Estimated by a model fitted to DFT

formula; space group; system; method; remark; result
β-Ga2O3; -; first-neighbour pair formed by the Sc_Ga substitutional defect and substitutional Zn on the Ga site; ML-HSE06; -; binding energy of the pair in charge state +1 0.05 eV
Hf0.5Zr0.5O2 in hafnia's polar orthorhombic form, with Hf and Zr in alternate (001) planes; -; first-neighbour pair formed by an empty Zr lattice site and the Al-on-Hf substitution; ML-predicted HSE06; -; stabilization energy of the pair in Al_Hf(0) + v_Zr(0) → Al_Hf–v_Zr(0) 1.06 eV
monoclinic HfO2; P21/c; nearest-neighbor pair of Nb replacing a Hf atom and K substituting for Hf; surrogate HSE06; shallow levels aren't counted; ε(0/-2) − E_V 1.58 eV
diamond cubic Si; -; Na on Si's site next to interstitial Ni; ML-estimated HSE06; -; binding energy (positive if they attract) (Fermi level at the valence band's top) 1.04 eV
alpha-quartz GeO2; -; nearest-neighbour pair of S occupying one O site and S substituting for O; ML-HSE06; -; binding energy when E_F lies at mid-gap 0.17 eV
monoclinic ZrO2; -; Ga on Zr's site next to interstitial Zr; ML-predicted HSE06; -; complex binding energy for total charge -2 1.3 eV
4H-SiC; P63mc; chlorine on the carbon site next to an extra, interstitial copper atom; estimated HSE06; -; pair binding energy at total charge 0 1.69 eV
Ge; Fd-3m; Si_i(+2), diamond-cubic; ML-predicted r2SCAN; -; kinetic barrier to long-range diffusion 1.18 eV
zinc-blende GaAs; -; Nb on Ga's site next to Nb on Ga's site; surrogate HSE06; -; binding energy evaluated at the conduction band's bottom 0.34 eV
ZrN; Fm-3m; In_Zr with a neighbouring V_Zr, rock-salt; ML-r2SCAN; -; migration energy 3.89 eV
Al2O3; C2/m; migration of interstitial Sb, θ-phase, charge 0; ML-r2SCAN; -; kinetic barrier to long-range diffusion 0.28 eV
bixbyite In2O3; -; complex of the In monovacancy and an interstitial Be atom at nearest-neighbour separation; surrogate HSE06; -; binding energy (positive if they attract) (between neutral defects) 4.44 eV
β-Si3N4; P63/m; Be atom occupying a Si site next to a vacant Si site; estimated HSE06; -; fixed-charge binding energy for Be_Si(-2) + v_Si(-3) → Be_Si–v_Si(-5) -1.94 eV
wurtzite GaN; P63mc; Ni interstitial with a single F atom replacing N as its nearest neighbour; ML-HSE06; -; pair binding energy (F_N(+2) + Ni_i(+1) → F_N–Ni_i(+3)) -1.18 eV
orthorhombic Si2N2O; -; interstitial C atoms [-2]; surrogate r2SCAN; -; long-range migration barrier 2.18 eV
zincite (ZnO); -; oxygen at a zinc site paired with a phosphorus atom occupying a zinc site; estimated HSE06; -; binding energy (positive if they attract) (between neutral defects) 2.76 eV
Y3Al5O12; Ia-3d; Sb atom at an interstitial site carrying total charge -1, garnet; ML-predicted HSE06; -; activation energy for migration 0.62 eV
HfSiO4; -; Ba_int(+2), zircon-type; ML-r2SCAN; -; energy barrier for diffusion (excluding formation) 0.6 eV
zinc-blende BAs; -; Si in interstitial configuration, q = -2; surrogate r2SCAN; -; migration barrier 1.53 eV
wurtzite AlN; P63mc; iodine at a nitrogen site beside arsenic at a nitrogen site; estimated HSE06; -; pair binding energy (As_N(+1) + I_N(+2) → As_N–I_N(+3)) -0.5 eV
litharge-type SnO; -; one Cl atom in an interstitial position as a nearest neighbour of the Na interstitial; ML-estimated HSE06; shallow levels aren't counted; transition level above valence band (+2/0) 0.19 eV
cubic BN; -; complex of a Ga atom occupying a B site and Re on the B site; surrogate HSE06; shallow levels aren't counted; -1/-2 ionization level above the VBM 5.51 eV
bixbyite Y2O3; -; Te_O-F_i complex; ML-estimated HSE06; shallow levels aren't counted; +2/+1 ionization level above the VBM 1.21 eV
zinc-blende InP; -; Na_i defect next to interstitial H; estimated HSE06; shallow levels aren't counted; ε(+2/0) above the valence band maximum 0.87 eV
wurtzite BeO; -; Se substituting for O and Hf substituting for Be side by side; estimated HSE06; -; binding energy with pair and constituents neutral 1.32 eV
zinc-blende AlAs; F-43m; Na on Al's site next to a vacancy of As; ML-predicted HSE06; -; binding energy (positive if they attract) (Fermi level at mid-gap) 1.98 eV
periclase (MgO); -; complex of an iron interstitial and a manganese interstitial; surrogate HSE06; -; binding energy (positive if they attract) (Fe_i(0) + Mn_i(-1) → Fe_i–Mn_i(-1)) 0.61 eV
α-quartz SiO2; -; nearest-neighbour pair of substitutional Nb on the Si site and P occupying one Si site; ML-HSE06; -; binding energy of the complex formed via Nb_Si(0) + P_Si(+1) → Nb_Si–P_Si(+1) 0.5 eV
zinc-blende ZnSe; -; complex of Be in place of one Zn atom and Cl substituting for Se; ML-HSE06; -; neutral-state association energy 0.1 eV
rutile SnO2; -; Ca_Sn-Li_i pair; ML-HSE06; -; binding energy (positive if they attract) (Ca_Sn(0) + Li_i(+1) → Ca_Sn–Li_i(+1)) 0.54 eV
C; Fd-3m; Sc_C-Si_C complex; estimated HSE06; shallow levels aren't counted; (0/-1) level measured from the valence band maximum 3.43 eV
zinc-blende SiGe; F-43m; single F atom replacing Si and the S-on-Ge substitution side by side, an ordered alloy; ML-predicted HSE06; -; binding energy in the neutral charge state 2.47 eV